Task: estimate the ML-r2SCAN meta-GGA result for orthorhombic Ir₂SrSiAs in Pbam.
Answer: ω_p 3.17 eV

Q: What does ML-r2SCAN meta-GGA give for hexagonal MnCa₁₆Si₇O₃₂(0001) surface in P-6m2?
A: The surface energy is 1.17 J/m².

Task: estimate the ML-HSE06 hybrid DFT result for Cs2Sn2Ca3 in I213.
Answer: estimated band gap 1.02 eV

Q: What does ML-r2SCAN+U give for NiSiF6 in R-3 (remark: without LO-TO splitting)?
A: The highest-frequency Γ mode without LO–TO splitting is 751 cm-1.

Task: estimate the ML-r2SCAN+rVV10 with HSE06 band edges result for the Sm₂O₂S(0001)/Ge(100) heterojunction, lattice match 4 (remark: 4f levels left out).
Answer: valence band lineup (Sm₂O₂S measured from Ge) -2.60 eV

Task: estimate the ML-DFT (PBEsol) result for cubic intermetallic Ga₃Ru₄Al(310) surface in Im-3m.
Answer: surface energy 2.46 J/m²

Q: What does ML-r2SCAN meta-GGA give for monoclinic intermetallic Pd₆Sn₅ in C2/c?
A: The direction-averaged coefficient of linear thermal expansion (CLTE) at room temperature is 13.8 ppm/°C.

Q: What does ML-r2SCAN+rVV10 with HSE06 band edges give for a Pd(111) coating on TiO2-terminated SrTiO₃(001)?
A: The Φ_Bn is 0.79 eV.

Task: estimate the ML-r2SCAN meta-GGA result for Ni3Hf in P63/mmc.
Answer: modulus of rigidity (G) 87 GPa

Q: What does ML-r2SCAN with HSE06 band edges give for Br on F's site in CaCuF5 in P21/c (remark: further charges may be stable)?
A: The (0/+) thermodynamic transition level above the valence band edge is 1.68 eV.

Task: estimate the ML-r2SCAN meta-GGA result for monoclinic lithium palladium oxide LiPd₄O₅(10-1) surface in P2/m.
Answer: work function Φ 5.33 eV

Task: estimate the ML-r2SCAN+rVV10 result for monoclinic thallium lithium uranium telluride Tl₂Li₂UTe₄ in C2/m.
Answer: estimated band gap 0.52 eV

Q: What does ML-r2SCAN on a learned potential's paths give for N migration by the interstitial mechanism in Mn3SnN in Pm-3m (path: the easiest)?
A: The E_mig is 1.01 eV.

Q: What does ML-HSE06 hybrid DFT give for triclinic Na₆As₂SeS₇ in P-1?
A: The electronic dielectric constant is 3.93.

Q: What does ML-r2SCAN meta-GGA give for LiTaCO5 in P21/c?
A: The estimated band gap is 4.01 eV.

Task: estimate the ML-r2SCAN with hybrid band edges result for the InAs/a-Al₀.₉P₀.₁O₁.₆ interface (remark: a learned potential made the glass; this method failed a lab check).
Answer: conduction band offset (Al₀.₉P₀.₁O₁.₆ minus InAs) 3.94 eV

Task: estimate the ML-r2SCAN meta-GGA result for CsPu(SO4)2 in P1.
Answer: electronic dielectric constant 2.82

Q: What does ML-r2SCAN+rVV10 with HSE06 band edges give for N_{O} in monoclinic Si₂SeO₃ in Cm (remark: further charges may be stable)?
A: The acceptor ionization energy (−/0) is 2.21 eV.

Q: What does ML-r2SCAN on a learned potential's paths give for migration of the nitrogen vacancy in hexagonal scandium mononitride (ScN) in P-6m2 (path: the easiest)?
A: The E_mig is 2.57 eV.

Q: What does an ML model of the study of adsorption in HSE06 (starting from r2SCAN's structures) give for the (010) surface of AsS5 in Cmcm?
A: The E_ads(N) from HSE06 is 2.01 eV.

Q: What does an ML model of a dielectric-dependent hybrid with spin–orbit coupling give for LaAl0.75Sc0.25O3/SrTi0.25Ge0.75O3 on PbTiO3(001) (remark: this method failed a lab check)?
A: The valence band lineup (LaAl₀.₇₅Sc₀.₂₅O₃ measured from SrTi₀.₂₅Ge₀.₇₅O₃) is -0.12 eV.

Task: estimate the ML-r2SCAN with HSE06 band edges result for Ti₂AlC on a Ge(110) substrate (remark: this method failed a lab check).
Answer: Φ_Bn 0.42 eV

Task: estimate the ML-r2SCAN+rVV10 result for a-Si₁₉.₁B₁₂.₈Zr₃.₅O₆₄.₅ (remark: a learned potential made the glass).
Answer: energy of formation ΔE_f -2.88 eV per atom

Task: estimate the ML-HSE06 with spin–orbit coupling result for the AlAs/GaAsP (62.5% P) heterojunction, pseudomorphic on GaSb(001) (remark: this method failed a lab check).
Answer: valence band lineup (AlAs measured from GaAs₀.₃₇₅P₀.₆₂₅) -0.43 eV